Learned estimates of DFT results (not first-principles results).

ML-r2SCAN+rVV10 run on bilayer AlAsS4 (remark: this method failed a lab check) finished: work of adhesion = 0.215 J m⁻²
ML-r2SCAN+rVV10 run on bilayer Ta2PdTe6 (remark: this method failed a lab check) finished: work of adhesion = 0.352 J m⁻²
ML-r2SCAN+rVV10 run on bilayer BiRhTe4 (remark: this method failed a lab check) finished: work of adhesion = 0.496 J m⁻²
ML-r2SCAN+rVV10 run on bilayer NbTe2 (remark: this method failed a lab check) finished: work of adhesion = 0.452 J m⁻²
ML-r2SCAN+rVV10 run on bilayer Mg2Al2S5 (remark: this method failed a lab check) finished: work of adhesion = 0.246 J m⁻²
ML-r2SCAN+rVV10 run on bilayer LuHCl (remark: this method failed a lab check) finished: work of adhesion = 0.236 J m⁻²
ML-r2SCAN+rVV10 run on bilayer MoBr4I (remark: this method failed a lab check) finished: work of adhesion = 0.222 J m⁻²
ML-r2SCAN+rVV10 run on bilayer MgCu3Cl2(OK)6 (remark: this method failed a lab check) finished: work of adhesion = 0.350 J m⁻²
ML-r2SCAN+rVV10 run on bilayer ZnPSe3 (remark: this method failed a lab check) finished: work of adhesion = 0.260 J m⁻²
ML-r2SCAN+rVV10 run on bilayer MnI2 (remark: this method failed a lab check) finished: work of adhesion = 0.198 J m⁻²
ML-r2SCAN+rVV10 run on bilayer LuLaTe3 (remark: this method failed a lab check) finished: work of adhesion = 0.293 J m⁻²
ML-r2SCAN+rVV10 run on BL WS2 (SG #160) (remark: this method failed a lab check) finished: work of adhesion = 0.344 J m⁻²
ML-r2SCAN+rVV10 run on bilayer InSiSe3 (remark: this method failed a lab check) finished: work of adhesion = 0.251 J m⁻²
ML-r2SCAN+rVV10 run on bilayer Ta2GeAsS2 (remark: this method failed a lab check) finished: work of adhesion = 0.427 J m⁻²
ML-r2SCAN+rVV10 run on bilayer MnS (remark: this method failed a lab check) finished: work of adhesion = 0.381 J m⁻²
ML-r2SCAN+rVV10 run on bilayer YAgP2Se6 (remark: this method failed a lab check) finished: work of adhesion = 0.249 J m⁻²
ML-r2SCAN+rVV10 run on bilayer Td-CrTe2 (remark: this method failed a lab check) finished: work of adhesion = 0.509 J m⁻²
ML-r2SCAN+rVV10 run on bilayer TiBr4 (remark: this method failed a lab check) finished: work of adhesion = 0.177 J m⁻²
ML-r2SCAN+rVV10 run on bilayer Fe2Te3 (remark: this method failed a lab check) finished: work of adhesion = 0.374 J m⁻²
ML-r2SCAN+rVV10 run on bilayer Zn2In2S5 (remark: this method failed a lab check) finished: work of adhesion = 0.521 J m⁻²
ML-r2SCAN+rVV10 run on bilayer RhSCl (remark: this method failed a lab check) finished: work of adhesion = 0.276 J m⁻²
ML-r2SCAN+rVV10 run on bilayer TiRuSe4 (remark: this method failed a lab check) finished: work of adhesion = 0.359 J m⁻²
ML-r2SCAN+rVV10 run on bilayer Cu3S2O6Br2 (remark: this method failed a lab check) finished: work of adhesion = 0.246 J m⁻²
ML-r2SCAN+rVV10 run on bilayer AlBr3 (remark: this method failed a lab check) finished: work of adhesion = 0.166 J m⁻²
ML-r2SCAN+rVV10 run on bilayer BaPSe3 (remark: this method failed a lab check) finished: work of adhesion = 0.252 J m⁻²
ML-r2SCAN+rVV10 run on bilayer V2CS2 (remark: this method failed a lab check) finished: work of adhesion = 0.401 J m⁻²
ML-r2SCAN+rVV10 run on bilayer ZrTiTe4 (remark: this method failed a lab check) finished: work of adhesion = 0.343 J m⁻²
ML-r2SCAN+rVV10 run on bilayer PbO (remark: this method failed a lab check) finished: work of adhesion = 0.352 J m⁻²
ML-r2SCAN+rVV10 run on bilayer Cd2Sc2Se5 (remark: this method failed a lab check) finished: work of adhesion = 0.327 J m⁻²
ML-r2SCAN+rVV10 run on bilayer CaSe (remark: this method failed a lab check) finished: work of adhesion = 0.304 J m⁻²
ML-r2SCAN+rVV10 run on bilayer V3WSe8 (remark: this method failed a lab check) finished: work of adhesion = 0.354 J m⁻²
ML-r2SCAN+rVV10 run on bilayer Lu2SiCl2 (remark: this method failed a lab check) finished: work of adhesion = 0.236 J m⁻²